Calculated results with some random noise added

| Compound | Symmetry | System | Theory | Remark | Result |
|---|---|---|---|---|---|
| monoclinic HfO2 | - | N_i defect directly beside one Nb atom in place of a host Hf atom | approximate HSE06 | Nb_Hf–N_i can rearrange into a lower defect | transition level above valence band (+3/+2) 1.66 eV |
| zinc-blende GaP | F-43m | complex of S substituting for P and Mg substituting for Ga at nearest-neighbour separation | approximate HSE06 | - | fixed-charge binding energy (q = 0) 0.98 eV |
| wurtzite GaN | - | vacancy-mediated O_N (V_N partner) carrying total charge +2 | approximate r2SCAN | The guest and the vacancy have formal charges of one sign, so they may repel, and be kept together only by the definition | migration barrier (within the (0 0 1) plane) 4.36 eV |
| β-Ga2O3 | - | 1NN complex of a single Sn atom replacing Ga with C substituting for O | approximate HSE06 | C_O–Sn_Ga(+5) may not be converged | energy of the +5/+1 transition below the conduction band bottom 2.46 eV |
| diamond | - | P on C's site next to P on C's site | approximate HSE06 | P_C–P_C(0) has rearranged away from the named sites; the host may rearrange around P_C–P_C(0) | pair binding energy (P_C(0) + P_C(0) → P_C–P_C(0)) 1.65 eV |
| diamond cubic Si | Fd-3m | Au-on-Si substitution paired with substitutional Bi on the Si site at nearest-neighbour distance | approximate HSE06 | - | binding energy associated with Au_Si(0) + Bi_Si(+1) → Au_Si–Bi_Si(+1) 0.42 eV |
| monoclinic ZrO2 | P21/c | nearest-neighbor pair of F on the O site and C replacing an O atom | approximate HSE06 | - | binding energy (attraction positive) for C_O(-2) + F_O(+1) → C_O–F_O(-1) 0.61 eV |
| WS2 | - | mobile interstitial Br, q = -1, bulk 2H | approximate r2SCAN | r2SCAN's barrier changed by -0.40 eV from the smaller supercell to the larger, so it may not be converged in the cell's size | rate-limiting migration barrier (within the (0 0 1) plane) 1.64 eV |
| α-Al2O3 | - | complex of one Cl atom in place of a host O atom and N at a site normally held by O at nearest-neighbour separation | approximate HSE06 | - | +2/+1 level below the conduction band minimum 7.28 eV |
| CaF2 | Fm-3m | nickel migration by the interstitial mechanism, fluorite-type, charge +2, unpaired electrons: 2 | approximate r2SCAN | - | rate-limiting migration barrier (in all three dimensions) 2.24 eV |
| wurtzite AlN | - | Be_Al substitution paired with a Ge atom occupying an Al site | approximate HSE06 | - | association energy for Be_Al(0) + Ge_Al(+1) → Be_Al–Ge_Al(+1) -0.56 eV |
| bixbyite Sc2O3 | - | Ga(i), q = +3 | approximate r2SCAN | - | migration energy (in all three dimensions) 1.59 eV |
| zinc-blende AlAs | - | nearest-neighbor pair of a Te_As substitution and a Te_As substitution | approximate HSE06 | the host may rearrange around Te_As–Te_As(0) | position of the +2/0 level above the VBM 2.06 eV |
| wurtzite BeO | - | Cu_Be with a neighbouring V_Be in charge state -2, unpaired electrons: 1 | approximate r2SCAN | - | migration barrier (within the (0 0 1) plane) 2.15 eV |
| HfSiO4 | I41/amd | B_Si-F_O complex | approximate HSE06 | - | energy lowering upon pairing, B_Si(0) + F_O(+1) → B_Si–F_O(+1) 0.84 eV |
| α-quartz GeO2 | - | F_O-N_O pair | approximate HSE06 | the host may rearrange around F_O–N_O(+3); F_O–N_O(+3) may not be converged; the host may rearrange around N_O(+2) | complex binding energy for total charge +3 -0.85 eV |
| LaAlO3 | - | Pt interstitial, q = +2, rhombohedral | approximate r2SCAN | - | activation energy for migration (in all three dimensions) 3.9 eV |
| diamond-cubic Ge | - | As_Ge-S_Ge pair | approximate HSE06 | - | pair binding energy for a Fermi level at the conduction band's bottom 1.32 eV |
| crystalline InGaZnO4, with Ga and Zn ordered in rows | - | 1NN complex of substitutional Zn on the Ga site with the Zn_Ga substitutional defect | approximate HSE06 | - | -1/-2 level relative to the VBM 1.45 eV |
| cubic Y2O3 | - | one Ca atom in place of a host Y atom adjacent to one N atom in place of a host O atom | approximate HSE06 | - | binding energy with pair and constituents neutral 1.25 eV |
| zinc-blende GaSb | F-43m | Ga_Sb-Te_Sb complex | approximate HSE06 | - | association energy for Ga_Sb(-2) + Te_Sb(+1) → Ga_Sb–Te_Sb(-1) 0.26 eV |
| 4H-SiC | - | first-neighbour pair formed by S on the C sublattice and As occupying one Si site | approximate HSE06 | - | energy of the +2/+1 transition above the valence band top 1.34 eV |
| ZnO | P63mc | Sn_Zn–V_Zn pair in charge state 0, wurtzite | approximate r2SCAN | - | activation energy for migration (within the (0 0 1) plane) 1.6 eV |
| β-Si3N4 | - | C on N's site next to O on N's site | approximate HSE06 | C_N–O_N(-1) has rearranged away from the named sites; the host may rearrange around C_N–O_N(-1); the host may rearrange around O_N(0) | complex binding energy, C_N(-1) + O_N(0) → C_N–O_N(-1) 0.36 eV |
| zinc-blende GaAs | F-43m | nearest-neighbor pair of Si replacing a Ga atom and a Si atom occupying a Ga site | approximate HSE06 | - | pair binding energy for a Fermi level at the conduction band's bottom 0.15 eV |
| hcp Ti | - | vacancy-assisted Mo on Ti sites (with V_Ti) | approximate r2SCAN | - | kinetic barrier to long-range diffusion (in all three dimensions) 0.13 eV |
| ZnS | F-43m | In in interstitial configuration, q = +3, zinc-blende | approximate HSE06 | In r2SCAN a form with the displaced host atom further from the guest, or the host further rearranged, lies up to 0.3 eV below the lowest compact form | energy barrier for diffusion (excluding formation) (in all three dimensions) 1.93 eV |
| bixbyite In2O3 | - | Sn-on-In substitution adjacent to Ga substituting for In | approximate HSE06 | - | pair binding energy (Ga_In(0) + Sn_In(+1) → Ga_In–Sn_In(+1)) 0.02 eV |
| In0.5Ga0.5As, with In and Ga in alternate (001) planes (the real alloy is mostly random) | - | C on As's site next to Te on As's site | approximate HSE06 | - | energy lowering upon pairing, C_As(-1) + Te_As(+1) → C_As–Te_As(0) 0.56 eV |
| α-quartz SiO2 | P3221 | As on Si's site next to F on O's site | approximate HSE06 | - | transition level above valence band (+2/0) 2.11 eV |
| SiGe, ordered as zinc blende (the real alloy is random) | - | Sb on Si's site next to Sn on Ge's site | approximate HSE06 | Sn_Ge(0) can rearrange into a lower defect | neutral-state association energy 0.12 eV |
| 2H-WSe2 | - | vacancy on the tungsten site | approximate HSE06 | - | ε(-1/-2) above the valence band maximum 0.88 eV |